formula & space group & method & bulk modulus [GPa] \\
\hline
Be3SeS2 & I2_12_12_1 & ML-r2SCAN+rVV10 & 92 \\
Mn8AlZn3GaIr3 & P-62m & ML-r2SCAN & 128 \\
Rb6OCl4 & R-3c & ML-r2SCAN & 15.2 \\
MgPd2Ga8 & C2/m & ML-r2SCAN & 79 \\
Sr6In9Ag2Pt9 & Cm & ML-r2SCAN & 77 \\
Ba3Ag2Bi2 & C2/m & ML-r2SCAN+rVV10 & 31.5 \\
FrTi3F9 & C2/m & ML-r2SCAN+U & 62 \\
CuAuF6 & P312 & ML-r2SCAN & 50.8 \\
BaPt2ZnGa & Amm2 & ML-r2SCAN & 84 \\
LaCu & I-42m & ML-r2SCAN & 50.3 \\
BaAg2VSe3Te & P3m1 & ML-r2SCAN+rVV10 & 41.2 \\
AuSbP2Te6 & R-3 & ML-r2SCAN+rVV10 & 26.0 \\